Within ML-r2SCAN meta-GGA, SiTa6Nb5 (Immm) is found to have a hydrostatic bulk modulus of 193 GPa.

Within ML-r2SCAN meta-GGA, Ti4VSb (titanium vanadium antimonide) (C2/m) is found to have a hydrostatic bulk modulus of 116 GPa.

Ca3CoAl3Si2 (calcium cobalt aluminum silicide) (P-62m) was studied in ML-r2SCAN meta-GGA, where its hydrostatic bulk modulus equals 68 GPa.

CsGaTe2 (cesium gallium telluride) (C2/c) was studied in ML-r²SCAN+rVV10, where its hydrostatic bulk modulus equals 15 GPa.

ordered Mg0.25Zn0.75Co (R-3m) was studied in ML-r2SCAN meta-GGA, where its hydrostatic bulk modulus equals 129 GPa.

Within ML-r2SCAN meta-GGA, the Sc-Ga-Pd-Rh compound Sc8Ga3Pd9Rh4 (R-3m) is found to have a hydrostatic bulk modulus of 140 GPa.

Ca7Zr(BO3)6 (Pnma) was studied in ML-r2SCAN meta-GGA, where its hydrostatic bulk modulus equals 95 GPa.

La2Zn2GeSi (P3m1) was studied in ML-r2SCAN meta-GGA, where its hydrostatic bulk modulus equals 75 GPa.

Within ML-r2SCAN meta-GGA, Ti3MnRu2Al3 (P-62m) is found to have a hydrostatic bulk modulus of 174 GPa.

Nd2YAg9Se9 (neodymium yttrium silver selenide) (P21) was studied in ML-r2SCAN meta-GGA, where its hydrostatic bulk modulus equals 55 GPa.

YScNi2As3Se3 (P21) was studied in ML-r²SCAN+rVV10, where its hydrostatic bulk modulus equals 90 GPa.

YTi4Bi2SbC3N7 (P-62m) was studied in ML-r²SCAN+rVV10, where its hydrostatic bulk modulus equals 71 GPa.

Within ML-r2SCAN meta-GGA, K6Li2AgAs3O12 (P21/m) is found to have a hydrostatic bulk modulus of 43 GPa.

Within ML-r2SCAN meta-GGA, the Ir-Pd-Pt-Al compound IrPdPtAl (Pmmm) is found to have a hydrostatic bulk modulus of 243 GPa.

the Co-Nb-Pt compound Co2NbPt2 (C2/m) was studied in ML-r2SCAN meta-GGA, where its hydrostatic bulk modulus equals 221 GPa.

Within ML-r²SCAN+rVV10, La2YBi3 (Immm) is found to have a hydrostatic bulk modulus of 54 GPa.

Ag2TiGe6O15 (Cc) was studied in ML-r2SCAN meta-GGA, where its hydrostatic bulk modulus equals 100 GPa.

Within ML-r²SCAN+U, MgTiSb2O8 (Cmm2) is found to have a hydrostatic bulk modulus of 195 GPa.

the Hf-Nb-Sn-Mo compound Hf4Nb3SnMo6 (R-3m) was studied in ML-r2SCAN meta-GGA, where its hydrostatic bulk modulus equals 185 GPa.

Ho8TaTe4Pd4Se6 (I41/a) was studied in ML-r²SCAN+rVV10, where its hydrostatic bulk modulus equals 82 GPa.

Within ML-r2SCAN meta-GGA, Sr5Zr2N6 (strontium zirconium nitride) (P-1) is found to have a hydrostatic bulk modulus of 74 GPa.

Within ML-r2SCAN meta-GGA, PtSnSe (Pca21) is found to have a hydrostatic bulk modulus of 117 GPa.

SrPdAlSb2 (strontium palladium aluminum antimonide) (P4/nmm) was studied in ML-r2SCAN meta-GGA, where its hydrostatic bulk modulus equals 65 GPa.

ordered Ba0.4Ca0.6F2 (C2/m) was studied in ML-r2SCAN meta-GGA, where its hydrostatic bulk modulus equals 70 GPa.

K2Rb6Sr2SmNbO10 (P-1) was studied in ML-r2SCAN meta-GGA, where its hydrostatic bulk modulus equals 51 GPa.

Within ML-r2SCAN meta-GGA, the Pd-Zn compound Pd7Zn3 (C2/m) is found to have a hydrostatic bulk modulus of 168 GPa.

the Co-Ni-Pt compound Co4Ni3Pt8 (I4/mmm) was studied in ML-r2SCAN meta-GGA, where its hydrostatic bulk modulus equals 235 GPa.

Within ML-r2SCAN meta-GGA, La2Pd4GaAs3 (lanthanum palladium gallium arsenide) (P-4m2) is found to have a hydrostatic bulk modulus of 116 GPa.

RbZr2Bi (Pmmn) was studied in ML-r²SCAN+rVV10, where its hydrostatic bulk modulus equals 25 GPa.

the Tb-Al-Ag compound TbAlAg (P-62m) was studied in ML-r2SCAN meta-GGA, where its hydrostatic bulk modulus equals 83 GPa.

Y2Ir4OGe3 (P-4m2) was studied in ML-r2SCAN meta-GGA, where its hydrostatic bulk modulus equals 182 GPa.

Within ML-r2SCAN meta-GGA, MnFeCo4Ge2 (I4/mmm) is found to have a hydrostatic bulk modulus of 206 GPa.